These calculated values have been blurred a little, so none is exact.

Result for Ga migration by the vacancy mechanism in CoSi2 (Fm-3m, fluorite-type, on Co's site, paired with a vacancy of Co), approximate r2SCAN meta-GGA level, three-dimensional migration energy: 2.91 eV.
In this work, the conduction band offset ΔE_c (positive if lower in Al0.375Ga0.625Sb) for Al0.375Ga0.625Sb/AlAs0.0625Sb0.9375 on GaSb(001) at the approximate HSE06 + SOC level is about 0.20 eV.
Turning to a pair made of substitutional magnesium on the silicon site and substitutional magnesium on the silicon site in 4H-carborundum (P63mc, no. 186) (remark: Mg_Si–Mg_Si can rearrange into a lower defect), the approximate HSE06 hybrid DFT charge-state transition level (2-/1-) under the CBM amounts to about 2.06 eV.
For the E_bind for neutral pair from neutral constituents (positive if bound) for a pair made of oxygen at an interstitial site and a substitutional gold impurity in elemental silicon-I, the approximate HSE06 hybrid DFT value is about 0.30 eV.
Turning to In incorporated on Ge or Si sites at the boundary between the Si0.75Ge0.25 layer and the underlying Si(110) (1.19×10¹⁴ per cm²) (remark: the alloy is an ordered stand-in), the approximate HSE06 hybrid DFT interfacial segregation energy relative to bulk Si0.75Ge0.25 amounts to 0.01 eV.
In this work, the charge-state transition level (1+/2+) referenced to the VBM for a pair made of substitutional titanium on the hafnium site and substitutional scandium on the hafnium site in monoclinic hafnium dioxide (remark: the host may rearrange around Sc_Hf–Ti_Hf(+1)) at the approximate PBE0 level is about 0.36 eV.
The predicted conduction band offset ΔE_c (positive if lower in CdI2) for InSe on CdI2, using approximate r²SCAN+rVV10 with HSE06 band edges, is about -0.29 eV.
The valence band offset ΔE_v (positive if lower in CaIn2P2) that approximate r²SCAN+rVV10 with HSE06 band edges assigns to Ag2SeO4(111) [Fddd] deposited on CaIn2P2(0001) [P63/mmc] is -1.9 eV.
For silver hopping between interstitial positions in rutile germanium oxide (P42/mnm, no. 136, doubly positive, unpaired electrons: 1), the migration barrier E_m in the [0 0 1] direction at the approximate HSE06 hybrid DFT level of theory is about 0.5 eV.
The short answer is that the approximate r2SCAN meta-GGA E_bind for (La(Al)–Si(Al))′ formed from La(Al)^{×} + Si(Al)′ (positive if bound) for a pair made of substitutional silicon on the aluminum site and substitutional lanthanum on the aluminum site in alpha-aluminium oxide (R-3c, no. 167) is 0.37 eV.
The E_bind for (Lu(Hf)–Ti(Hf))′′ formed from Lu(Hf)′ + Ti(Hf)′ (positive if bound) obtained with approximate HSE06 hybrid DFT for a pair made of substitutional titanium on the hafnium site and substitutional lutetium on the hafnium site in monoclinic hafnium dioxide is 0.11 eV.
Question: For antimony hopping between interstitial positions in 3C-carborundum (F-43m, no. 216, triply positive) (remark: r2SCAN's barrier changed by -0.59 eV from the smaller supercell to the larger, so it may not be converged in the cell's size; In r2SCAN a form with the displaced host atom further from the guest, or the host further rearranged, lies up to 0.5 eV below the lowest compact form), what is the three-dimensional migration energy in approximate r2SCAN meta-GGA? Answer: about 3.89 eV.
Estimated valence band offset ΔE_v (positive if lower in Si0.9375Ge0.0625) for Si0.625Ge0.375/Si0.9375Ge0.0625 on Si0.9375Ge0.0625(001) (approximate HSE06 + SOC): about 0.13 eV.
In the approximate r²SCAN+rVV10 description of a WS2(0001) [P63/mmc]/SrIn2P2(0001) [P63/mmc] junction, the ideal work of separation is 0.55 J m⁻².
Property: φ_Bp; system: single-layer ZrS2 in contact with Bi(0001) (remark: this method failed a lab check: a barrier's change between two contacts, against spectra); approximate r²SCAN+rVV10 with HSE06 band edges value: 1.7 eV.
The approximate PBE0 functional places the E_bind for (B(Si)–C(Si))′ formed from B(Si)′ + C(Si)^{×} (positive if bound) for a pair made of substitutional carbon on the silicon site and substitutional boron on the silicon site in α-quartz silicon(IV) oxide at -0.08 eV.
